Surrogate-model predictions

4H-CSi, carbon-site gallium next to silicon-site vanadium | ML-estimated hybrid DFT (HSE06) | Eb for p-type limit, EF = Ev (energy released on pairing) 0.6 eV
2H-S2W (space group P63/mmc), Fe(W)-Cr(i) | estimated hybrid DFT (HSE06) | Eb for Fe(W)′′ + Cr(i)^{••} → (Fe(W)-Cr(i))^{×} (energy released on pairing) 2.36 eV
AlN, Ag(Al)-Na(i) | ML-predicted hybrid DFT (HSE06) | Eb for Ag(Al)′′ + Na(i)^{•} → (Ag(Al)-Na(i))′ (energy released on pairing) 1.6 eV
Si, Sb(Si)-Na(i) | surrogate hybrid DFT (HSE06) | Eb for n-type limit, EF = Ec (energy released on pairing) -0.05 eV
2H-MoS2 (space group P63/mmc), Cl(i)-Cl(i) | ML-predicted hybrid DFT (HSE06) | Eb for Cl(i)^{•} + Cl(i)^{•} → (Cl(i)-Cl(i))^{••} (energy released on pairing) 0.35 eV
Cu2O (space group Pn-3m), Hf(Cu)-Co(i) | ML-hybrid DFT (HSE06) | Eb for EF = Ev + Eg/2 (energy released on pairing) -0.09 eV
ordered Hf0.5Zr0.5O2 (space group Pc), B(Zr)-Hf(O), ordered mixed crystal | ML-hybrid DFT (HSE06) | Eb for Fermi level at the host's own trapped hole's level (energy released on pairing) 2.79 eV
orthorhombic N2OSi2, iodine interstitial migration, 3+ charge state | ML-predicted DFT (r2SCAN) | migration barrier 1.29 eV
m-O2Zr, Be(Zr)-C(O) | ML-predicted hybrid DFT (HSE06) (remark: shallow levels aren't counted) | charge-state transition level (2+/0) referenced to the VBM 3.57 eV
fluorite CaF2, Nb(Ca)-Cr(i) | ML-hybrid DFT (HSE06) | Eb for EF = Ev + Eg/2 (energy released on pairing) 0.19 eV
monoclinic HfO2 (space group P21/c), Br(O)-C(O) | ML-predicted hybrid DFT (HSE06) | Eb for Br(O)^{•} + C(O)^{••••} → (Br(O)-C(O))^{•••••} (energy released on pairing) -0.1 eV
YOF (space group R-3m), As migration by the interstitial mechanism, rhombohedral, charge +1 | ML-DFT (r2SCAN) | migration barrier 1.45 eV
Ge, Ni(Ge)-Si(Ge) | estimated hybrid DFT (HSE06) | Eb for p-type limit, EF = Ev (energy released on pairing) 0.05 eV
β-N4Si3, B(Si)-Ga(N) | surrogate hybrid DFT (HSE06) | Eb for B(Si)^{×} + Ga(N)^{•••} → (B(Si)-Ga(N))^{•••} (energy released on pairing) 4.13 eV
GaN, C(N)-Zr(Ga) | ML-hybrid DFT (HSE06) | Eb for C(N)^{×} + Zr(Ga)^{•} → (C(N)-Zr(Ga))^{•} (energy released on pairing) 0.04 eV
alpha-Al2O3 (space group R-3c), Nb on Al's site next to P on Al's site | ML-predicted hybrid DFT (HSE06) | Eb for Nb(Al)^{•} + P(Al)^{••} → (Nb(Al)-P(Al))^{•••} (energy released on pairing) -0.48 eV
α-quartz O2Si, Cd(Si)-Va(O) | ML-hybrid DFT (HSE06) | Eb for Cd(Si)′ + Va(O)^{×} → (Cd(Si)-Va(O))′ (energy released on pairing) 3.51 eV
GaP, gallium-site iron next to vanadium at an interstitial site | estimated hybrid DFT (HSE06) | Eb for Fe(Ga)′ + vanadium(i)^{×} → (Fe(Ga)-vanadium(i))′ (energy released on pairing) 0.61 eV
OZn, Al(Zn)-Zn(O) | estimated hybrid DFT (HSE06) | Eb for Al(Zn)^{•} + Zn(O)^{••••} → (Al(Zn)-Zn(O))^{•••••} (energy released on pairing) -1.52 eV
cubic diamond (C), Al(C)-Na(i) | estimated hybrid DFT (HSE06) | Eb for neutral defects (energy released on pairing) 5.73 eV
GaInO4Zn (space group P2/m), Sr(In)-Va(In), ordered mixed crystal | estimated hybrid DFT (HSE06) (remark: shallow levels aren't counted) | charge-state transition level (+/0) referenced to the VBM 0.52 eV
zinc-blende GaAs (space group F-43m), interstitial F next to interstitial Li | ML-hybrid DFT (HSE06) | Eb for p-type limit, EF = Ev (energy released on pairing) 0.11 eV
wurtzite BeO, Va(Be)-mediated Zr(Be) diffusion, 2- charge state | ML-predicted DFT (r2SCAN) | migration barrier 2.49 eV
SnO2 (space group P42/mnm), Br migration by the interstitial mechanism, rutile, charge +1 | ML-DFT (r2SCAN) | migration barrier 0.51 eV